Machine-learning estimates, not calculations

C15 MgCu₂(100)/hexagonal Ru(0001) by ML-predicted r²SCAN+rVV10 => work of separation 3.5 J/m²
Pm-3m TiRe(111) on I41md NbAs(103) by ML-predicted r²SCAN+rVV10 => work of separation 3.6 J/m²
Pm-3m TmAu(111) on Fm-3m LaP(100) by ML-predicted r²SCAN+rVV10 (remark: this method failed a lab check: work of separation) => work of separation 1.7 J/m²
rutile RuO₂(100)/MoSi2-type OsAl₂(001) by ML-predicted r²SCAN+rVV10 (remark: this method failed a lab check: work of separation) => work of separation 2.9 J/m²
La(001)/SnO2-terminated BaSnO₃(001) interface by ML-predicted r²SCAN+rVV10 (remark: this method failed a lab check: a work of adhesion's change between two substrates) => work of separation 2.7 J/m²
tetragonal Pd₄S(100)/cubic ScAl₃(111) by ML-predicted r²SCAN+rVV10 => work of separation 4.3 J/m²
cubic BaTe(100)/tetragonal SnO₂(100) by ML-predicted r²SCAN+rVV10 => work of separation 0.8 J/m²
Ba(110)/W-terminated W₂B(001) interface by ML-predicted r²SCAN+rVV10 (remark: this method has passed no lab check, and failed one on pairs that react) => work of separation 2.1 J/m²
Fm-3m SnF3(111) on Imma MgB7(001) by ML-predicted r²SCAN+rVV10 => work of separation 1.7 J/m²
tetragonal FePt(001)/hexagonal MoS₂(0001) by ML-predicted r²SCAN+rVV10 (remark: this method failed a lab check: work of separation) => work of separation 1.8 J/m²
fcc Ac(100)/rock-salt MgO(100) by ML-predicted r²SCAN+rVV10 (remark: this method failed a lab check: work of separation) => work of separation 0.4 J/m²
cubic ThN(100)/monoclinic AlNbO₄(001) by ML-predicted r²SCAN+rVV10 (remark: this method failed a lab check: work of separation) => work of separation 1.9 J/m²